Y₉Al₂Ag₆Ru (Amm2, No. 38)
functional: ML-DFT (r2SCAN)
plasma frequency: 2.43 eV

non-crystalline P₀.₄₂Si₀.₃₉Ta₀.₁₉O₂.₃₁
functional: ML-r2SCAN+rVV10
remark: a learned potential made the glass
Young's modulus: 63 GPa

Ca₂Mg₃Hf₂ (C2/m, No. 12)
functional: ML-DFT (r2SCAN)
shear modulus: 22.4 GPa

Ir(001)/La₂SiO₅(100) (X1 oxyorthosilicate structure)
functional: ML-r2SCAN+rVV10 with HSE06 band edges
electron barrier: 3.29 eV

a-As₃₀In₃₁Te₃₉
functional: ML-r2SCAN+rVV10
remark: a learned potential made the glass
Young's modulus: 29.8 GPa

amorphous Ho₀.₉Nb₀.₁O₁.₆ on a 4H-SiC substrate
functional: ML-r2SCAN with hybrid band edges
remark: a learned potential made the glass; this method failed a lab check; 4f levels left out
electron barrier: -0.06 eV

monolayer ZrS2 on Sb(0001)
functional: ML-r2SCAN+rVV10 with HSE06 band edges
remark: this method failed a lab check
electron barrier: 0.25 eV

NdMoO₄ (P2₁/c, No. 14)
functional: ML-r2SCAN+rVV10
bulk modulus: 140 GPa

Tl(0001) on ZnF2(110) (rutile structure)
functional: ML-r2SCAN+rVV10 with HSE06 band edges
electron barrier: 0.62 eV

CaU₃Mn₅In₆Pb₃ (Immm, No. 71)
functional: ML-DFT (r2SCAN)
plasma frequency: 2.25 eV

GdIrSi₃ (I4mm, No. 107)
functional: ML-DFT (r2SCAN)
shear modulus: 68 GPa

crystalline HfMoC₂/amorphous Al₂O₃
functional: ML-DFT (r2SCAN)
remark: a learned potential made the glass
unrelaxed work of separation: 1.42 J/m²

Hg₀.₁₂₅Cd₀.₈₇₅S₀.₈₇₅Se₀.₁₂₅–GaAs₁₋ₓSbₓ (x = 0.125) heterointerface grown on InP(001)
functional: ML-HSE06 + spin-orbit coupling
remark: this method failed a lab check
electron barrier from the first layer into the second: 0.29 eV

CaScRh₂ (Fm-3m, No. 225)
functional: ML-DFT (r2SCAN)
formation energy: -0.65 eV per atom

Al0.625Ga0.375As0.9375P0.0625/AlAs0.875Sb0.125 on GaAs(001)
functional: ML-HSE06 + spin-orbit coupling
remark: this method failed a lab check
electron barrier from the first layer into the second: -0.23 eV

amorphous Al0.8Ta0.2O1.46N0.16 on Ge
functional: ML-r2SCAN with hybrid band edges
remark: a learned potential made the glass; this method failed a lab check
electron barrier: 2.37 eV

Ba₃Rh/amorphous ZrO₂
functional: ML-DFT (r2SCAN)
remark: a learned potential made the glass; this method failed a lab check
effective work function: 3.53 eV

β-Al1.25In0.25Ga0.5O3/β-Al0.75In0.5Ga0.75O3 on β-In0.25Ga1.75O3(010)
functional: an ML model of a dielectric-dependent hybrid + spin-orbit coupling
remark: this method failed a lab check
hole barrier from the first layer into the second: -0.14 eV

TiV₄W₃ (P4/mmm, No. 123), neutral v(V), V-rich
functional: ML-DFT (r2SCAN)
formation energy: 2.97 eV

Sb(0001)/InSe monolayer junction
functional: ML-r2SCAN+rVV10 with HSE06 band edges
remark: this method failed a lab check
electron barrier: 0.39 eV

Sc2Mn4Nb3V6Te24 (P-6m2)
functional: ML-DFT (r2SCAN)
estimated band gap: 0.00 eV

MgGaAlS₄ (P-31m, No. 162)
functional: ML-DFT (r2SCAN)
formation energy: -1.19 eV per atom

amorphous As34Ge18Ga10Te27Se11
functional: an ML model of a learned potential
density: 4.98 g/cm³

Zn27S26Te (F-43m), (110) surface
functional: ML-DFT (r2SCAN)
surface energy: 0.49 J/m²